Surrogate-model predictions for real and hypothetical materials (not simulated directly):

| Compound | Space group | Case | Functional | Remark | Ionization potential (IP) [eV] |
|---|---|---|---|---|---|
| NiMg4O5 | No. 12 | (401) surface, from the bulk band edges | ML-r²SCAN | - | 4.87 |
| CoGaCrO4 | P4122 | (112) surface, from the bulk band edges | ML-r2SCAN+U | - | 6.02 |
| Na4Sc3PuS8 | No. 166 | (11-23) surface, from the bulk band edges | ML-HSE | - | 4.98 |
| Na2Au2SeS | No. 38 | (010) surface, from the bulk band edges | ML-r²SCAN | - | 4.72 |
| LaNd6Mn2BiS14 | No. 4 | (001) surface, from the bulk band edges | ML-HSE | 4f levels left out | 5.82 |
| AgScSnS4 | No. 74 | (011) surface, from the bulk band edges | ML-r²SCAN | - | 5.50 |
| Ca5HfMgIrO11 | No. 2 | (1-31) surface, from the bulk band edges | ML-r²SCAN | - | 5.54 |
| GdAg(CO3)2 | C2/c | (001) surface, from the bulk band edges | ML-HSE | - | 7.95 |
| RbNS2O4F2 | P21/c | (001) surface, from the bulk band edges | ML-HSE | - | 8.90 |
| barium titanate | No. 11 | (100) surface, from the bulk band edges | ML-HSE | - | 5.91 |
| CoThS3 | No. 62 | (100) surface, from the bulk band edges | ML-HSE | - | 5.95 |
| KGe3P3 | Pbam | (111) surface, from the bulk band edges | ML-r2SCAN+rVV10 | - | 4.42 |
| Ti2Co2S7 | No. 12 | (110) surface, from the bulk band edges | ML-r²SCAN | - | 5.89 |
| AlNb3O8 | P-1 | (01-2) surface, from the bulk band edges | ML-r²SCAN | - | 4.66 |
| CsCdZrF7 | No. 63 | (130) surface, from the bulk band edges | ML-HSE | - | 9.95 |
| ZnHf2O5 | No. 62 | (101) surface, from the bulk band edges | ML-r²SCAN | - | 6.72 |
| Sr2MnB6O12 | No. 35 | (100) surface, from the bulk band edges | ML-HSE | - | 6.10 |
| Li3GaO4 | No. 13 | (10-1) surface, from the bulk band edges | ML-HSE | - | 6.39 |
| ZnInSe2 | Cmmm | (201) surface, from the bulk band edges | ML-r²SCAN | - | 5.32 |
| CaSc2Te4 | No. 12 | (001) surface, from the bulk band edges | ML-HSE | - | 4.98 |
| LaTb2LuP2S5 | P21/c | (010) surface, from the bulk band edges | ML-r²SCAN | 4f levels left out | 4.60 |
| GaAlTeSe2 | No. 39 | (211) surface, from the bulk band edges | ML-HSE | - | 6.23 |
| ZnFePS | No. 160 | (11-20) surface, from the bulk band edges | ML-r²SCAN | - | 5.39 |
| C8H18N2S | No. 2 | (011) surface, from the bulk band edges | ML-HSE | - | 5.35 |